Estimates for ideal, clean interfaces

| crystal | functional | work of separation [J/m²] |
|---|---|---|
| GeAsSe(001) (Pnna) covered by Cs2PbCl6(100) (Fm-3m) | surrogate r2SCAN+rVV10 | 0.14 |